All values below are estimates from a machine-learned model of what the named method would give, not calculations or measurements. Some random noise has been added.

Estimated minimum segregation energy (interface minus semiconductor interior, at the most favourable site) for the YPd3 (relaxed from COD 1522384)/Ge(001) interface with Si on the Ge sublattice (remark: an idealized interface) (surrogate r2SCAN): 0.1 eV.
For an interface between amorphous Ta0.9Nb0.1O2.5 and Si(001) containing the Te-on-Si substitution (remark: an idealized interface; a learned potential made the glass), surrogate r2SCAN gives the interfacial segregation energy as -1.8 eV.
The surrogate r2SCAN value of the segregation energy for the Nb_i defect at the interface of CaAl2 (relaxed from COD 1010450) on Si(111) (remark: an idealized interface) is -1.12 eV.
Note on an interstitial B atom where HfRu meets Si(110) (remark: an idealized interface): bulk-to-interface segregation energy with surrogate r2SCAN is -3.8 eV.
For the interfacial dopant segregation energy for the Rh/Si(001) interface with the Zn_Si substitutional defect (remark: an idealized interface), the surrogate r2SCAN value is -1.3 eV.
